# Surrogate-model predictions for known or invented materials

| Formula | Space group | System | Theory | Remark | Result |
|---|---|---|---|---|---|
| La4IBr3Cl8 | Cmcm | (0 4 1) face | ML-r2SCAN+rVV10 | - | surface energy 0.26 J/m2 |
| Mg4Pt3Sn | R-3m | - | ML-r²SCAN | - | shear modulus 28.4 GPa |
| Ba3Mg2SF8 | Pnma | - | ML-r2SCAN+rVV10 | without LO-TO splitting | highest zone-center phonon frequency 542 cm-1 |
| NbBiPbO5 | Pnna | - | ML-evGW0 | - | estimated band gap 3.95 eV |
| YBiNi2O6 | R3 | (0001) surface, from the bulk band edges | ML-r²SCAN | - | ionization energy 5.63 eV |
| a-Si–Mg–O (25.1 at.% Si, 12.4 at.% Mg and 62.5 at.% O) | - | - | an ML model of a learned potential | - | density 2.42 g/cm³ |
| Si5Ge4 | P-3 | - | ML-r²SCAN | - | estimated band gap 0.53 eV |
| Fe2Co2Sc | R-3m | (0001) face | ML-r²SCAN | - | work function 3.19 eV |
| BaSnRuO5 | Pbam | Ba(Sn) center | ML-HSE | further charges may be stable | transition level above valence band (0/-1) 0.40 eV |
| InAs/Hg0.1875Zn0.1875Mg0.625S0.625Se0.375 on Si0.125Ge0.875(110) | - | - | ML-HSE06 + SOC | this method failed a lab check | electron barrier from the first layer into the second 0.53 eV |
| P-4m2 InGaSb2(100) [zincblende (110)] on P-3m1 BaMg2Bi2(0001) | - | - | ML-r2SCAN+rVV10 with HSE06 band edges | - | valence offset (film less substrate) -0.15 eV |
| Y3Ir4Si4 | C2/m | - | ML-r²SCAN | - | plasma frequency 2.72 eV |
| CoSc | Pm-3m | - | ML-r²SCAN | - | mean linear thermal expansion at 300 K 10.8 ppm/K |
| a-GeSbTeS (atomic ratio Ge:Sb:Te:S = 33:22:11:34) | - | - | ML-r2SCAN+rVV10 | a learned potential made the glass | Young's modulus 29.9 GPa |
| Ti23FeSi6As8 | P6_3/mmc | - | ML-r²SCAN | - | plasma frequency 1.84 eV |
| SrLa2AlN | P4/mmm | (Sr_La + La_Sr) defect complex, charge: 0 | ML-r²SCAN | - | energy to exchange two nearby atoms 0.53 eV |